Estimated by a model fitted to DFT

Calculations on interstitial C next to interstitial Si in diamond cubic Si [Fd-3m] with surrogate HSE06 yield a binding energy (positive if they attract) (Fermi level at the conduction band's bottom) of 3.09 eV.
With ML-estimated HSE06, we obtain for Co on a lattice site next to Sn on a lattice site (Co_C–Sn_C) in diamond (C) a binding energy (positive if they attract) (Fermi level at the conduction band's bottom) of -0.11 eV.
With ML-estimated HSE06, we obtain for O incorporated on the Ge sublattice next to a Ge monovacancy (O_Ge–V_Ge) in zinc blende SiGe (an ordered alloy) a binding energy (positive if they attract) (O_Ge(0) + v_Ge(0) → O_Ge–v_Ge(0)) of 1.8 eV.
With surrogate HSE06, we obtain for Ta incorporated on the La sublattice next to Y incorporated on the La sublattice (Ta_La–Y_La) in hexagonal La2O3 [P-3m1] a binding energy (positive if they attract) (Ta_La(-2) + Y_La(0) → Ta_La–Y_La(-2)) of 0.2 eV.
With ML-predicted HSE06, we obtain for F incorporated on the N sublattice next to Sn incorporated on the Ga sublattice (F_N–Sn_Ga) in wurtzite GaN a binding energy (positive if they attract) (F_N(+2) + Sn_Ga(+1) → F_N–Sn_Ga(+3)) of -1.38 eV.
With ML-HSE06, we obtain for Hf incorporated on the Ga sublattice next to N at an interstitial site (Hf_Ga–N_i) in zinc blende GaP [F-43m] a binding energy (positive if they attract) (Hf_Ga(+1) + N_i(-1) → Hf_Ga–N_i(0)) of 1.01 eV.
With ML-predicted HSE06, we obtain for Li at an interstitial site next to N at an interstitial site (Li_i–N_i) in beta-Ga2O3 a binding energy (positive if they attract) (Fermi level at the host's own trapped hole's level) of -1.27 eV.
With estimated HSE06, we obtain for a Ga-on-Zn antisite defect next to Sr incorporated on the In sublattice (Ga_Zn–Sr_In) in monoclinic ZnGaInO4 [P2/m] (an ordered alloy) a binding energy (positive if they attract) (between neutral defects) of 2.88 eV.
With ML-HSE06, we obtain for As on C's site next to B on C's site in 4H-SiC [P63mc] a binding energy (positive if they attract) (As_C(+1) + B_C(-1) → As_C–B_C(0)) of 0.52 eV.
With estimated HSE06, we obtain for Mg incorporated on the Al sublattice next to Be at an interstitial site (Mg_Al–Be_i) in 2H-AlN a binding energy (positive if they attract) (Fermi level at the valence band's top) of 0.95 eV.
With ML-HSE06, we obtain for Cl on Se's site next to Zn on W's site in 2H-WSe2 [P63/mmc] a binding energy (positive if they attract) (Cl_Se(0) + Zn_W(-3) → Cl_Se–Zn_W(-3)) of 1.84 eV.
Calculations on Ga incorporated on the Zr sublattice next to Be at an interstitial site (Ga_Zr–Be_i) in m-ZrO2 with surrogate HSE06 yield a binding energy (positive if they attract) (Fermi level at mid-gap) of 1.18 eV.
Calculations on As incorporated on the Mo sublattice next to a S monovacancy (As_Mo–V_S) in 2H-MoS2 [P63/mmc] with surrogate HSE06 yield a binding energy (positive if they attract) (Fermi level at the valence band's top) of 0.86 eV.
With ML-estimated HSE06, we obtain for B incorporated on the Ge sublattice next to Si incorporated on the Ge sublattice (B_Ge–Si_Ge) in alpha-quartz GeO2 [P3121] a binding energy (positive if they attract) (B_Ge(-1) + Si_Ge(0) → B_Ge–Si_Ge(-1)) of -0.13 eV.
With ML-predicted HSE06, we obtain for F at an interstitial site next to K at an interstitial site (F_i–K_i) in low quartz (SiO2) a binding energy (positive if they attract) (F_i(-1) + K_i(-1) → F_i–K_i(-2)) of -0.13 eV.
Calculations on Sc incorporated on the Ga sublattice next to Be at an interstitial site (Sc_Ga–Be_i) in GaSb-I with ML-predicted HSE06 yield a binding energy (positive if they attract) (between neutral defects) of 0.25 eV.